Estimates for ideal, clean interfaces

| Compound | Method | Remark | Work of separation W_sep [J/m²] |
|---|---|---|---|
| Pm-3n Nb3Te(100) on Pm-3m YZn(110) | ML-r2SCAN+rVV10 | - | 3.07 |
| P6322 Ni3N(11-21) on Fm-3m LaS(100) | ML-r2SCAN+rVV10 | - | 2.29 |
| Pa-3 PdAs2(111) on F-43m CdSe(111)A | ML-r2SCAN+rVV10 | this method failed a lab check: work of separation | 1.06 |
| hexagonal scandium diboride (112̄0)/WC-type zirconium monotelluride (101̄1) interface | ML-r2SCAN+rVV10 | - | 3 |
| gold(001)/lanthanum aluminate (101̄0) (rhombohedral perovskite structure) stack | ML-r2SCAN+rVV10 | this method failed a lab check: a work of adhesion's change between two substrates | 0.83 |
| platinum(111)/cadmium fluoride (110) (fluorite structure) stack | ML-r2SCAN+rVV10 | this method failed a lab check: a work of adhesion's change between two substrates | 0.99 |
| Ir(111) on Ta3N5(011) (pseudobrookite structure) | ML-r2SCAN+rVV10 | this method failed its lab check | 1.92 |
| cubic lanthanum hexaboride (111)/delafossite PtCoO₂(0001) interface | ML-r2SCAN+rVV10 | - | 5.02 |
| orthorhombic Ag₂BaSnSe₄(001)/orthorhombic germanium selenide (100) interface | ML-r2SCAN+rVV10 | - | 0.32 |
| B2 TbMg(110)/orthorhombic trinickel boride (011) interface | ML-r2SCAN+rVV10 | - | 3.67 |
| orthorhombic Cu₃Sn(001)/tetragonal dicobalt boride (101) interface | ML-r2SCAN+rVV10 | - | 2.89 |
| hexagonal technetium(101̄0)/orthorhombic rhodium(III) sulfide (100) interface | ML-r2SCAN+rVV10 | this method failed a lab check: work of separation | 3.05 |
| C40 tantalum digermanide (0001)/hexagonal copper(II) sulfide (0001) interface | ML-r2SCAN+rVV10 | - | 1.77 |
| C2/m MgMoO4(110) on I-42d AgGaSe2(110) | ML-r2SCAN+rVV10 | - | 0.37 |
| cubic dysprosium dihydride (111)/orthorhombic SrCaSi(001) interface | ML-r2SCAN+rVV10 | this method failed a lab check: work of separation | 0.97 |
| monoclinic Pt₆Si₅(001)/γ-Li₃PO₄(100) interface | ML-r2SCAN+rVV10 | this method failed a lab check: work of separation | 0.57 |
| C2/m As2Te3(001) on Pm-3m SrMnO3(100) | ML-r2SCAN+rVV10 | - | 0.95 |
| cubic ZrRh₃(100)/orthorhombic Bi₂GeO₅(110) interface | ML-r2SCAN+rVV10 | this method failed a lab check: work of separation | 2.54 |
| cerium(001)/barium oxide (001) (rock salt structure) stack | ML-r2SCAN+rVV10 | this method failed a lab check: a work of adhesion's change between two substrates | 1.15 |
| orthorhombic titanium monosilicide (110)/cubic barium zirconate (110) interface | ML-r2SCAN+rVV10 | this method failed a lab check: work of separation | 1.85 |
| Pmmn RuB2(001) on Fm-3m Co2MnSn(100) | ML-r2SCAN+rVV10 | - | 4.71 |
| Pm-3m LaPb3(111) on Fm-3m Pb(111) | ML-r2SCAN+rVV10 | - | 1.15 |
| Pm-3m TmTl(111) on R-3m RbDyO2(0001) | ML-r2SCAN+rVV10 | this method failed a lab check: work of separation | 0.44 |
| orthorhombic Ag₂BaSnS₄(001)/cubic thallium hexachloroplatinate (100) interface | ML-r2SCAN+rVV10 | - | 0.4 |
| cubic rubidium telluride (110)/cubic rubidium iodide (110) interface | ML-r2SCAN+rVV10 | - | 0.26 |
| tetragonal Ir₃Si(101)/cubic HoTl(111) interface | ML-r2SCAN+rVV10 | - | 3.85 |
| TiAl(101) on PbWO4(101) (scheelite structure) | ML-r2SCAN+rVV10 | this method failed a lab check: a work of adhesion's change between two substrates | 0.93 |
| tantalum nitride (112̄0) (P6̄m2)/tetragonal tantalum dioxide (100) interface | ML-r2SCAN+rVV10 | - | 3.31 |
| trigonal tantalum hemicarbide (101̄0)/tetragonal Ti₅Si₄(001) interface | ML-r2SCAN+rVV10 | - | 5.16 |
| rhombohedral sodium yttrium sulfide (0001)/rhombohedral RbLuSe₂(0001) interface | ML-r2SCAN+rVV10 | - | 1.05 |
| bcc cesium(111)/bcc tungsten(111) interface | ML-r2SCAN+rVV10 | - | 1.02 |
| trigonal CaCd₂Sb₂(0001)/trigonal praseodymium(III) oxide (0001) interface | ML-r2SCAN+rVV10 | - | 0.88 |